# Output of a DFT surrogate for materials that may not exist (not simulated directly)

MgPdPtAu [Fm-3m, no. 225] by ML-r2SCAN meta-GGA => Debye temperature 257 K
Ti4AuGaC2 [P-6m2, no. 187] by ML-r2SCAN meta-GGA => Debye temperature 478 K